# Output of a DFT surrogate for possibly hypothetical materials (not simulated directly)

We ran ML-r2SCAN on Au4Rh5Ga [P4/mmm] and found that its reflectance (550 nm) is 61 %.
When rhombohedral intermetallic CrCo₅Pt [R3] is calculated with ML-r2SCAN, the spin polarisation of current is 27 %.
We ran ML-r2SCAN on Rb3VO(CO3)(O2)2 [Cm] and found that its highest longitudinal phonon frequency at gamma is 1484 cm-1.
We ran ML-r2SCAN on K2P2O5F2 [C2/c] and found that its electron Frohlich coupling is 4.
We ran ML-r2SCAN on tetragonal intermetallic Be₂ZrNi₃ [P4/mmm] and found that its elastic constant (C33) is 226 GPa.
When trigonal sodium calcium cerium fluoride (NaCaCeF₆) [P3] is calculated with ML-HSE06, the estimated least direct gap is 4.8 eV.
We ran ML-r²SCAN+U on monoclinic cadmium barium cobalt fluoride (CdBaCoF₆) [P2₁/c] and found that its volume is 15 Å³ per atom.
We ran ML-r²SCAN shifted to the HSE06 gap on monoclinic yttrium bismuth oxide (Y₃BiO₆) [P2₁] and found that its birefringence at 589 nm is 0.06.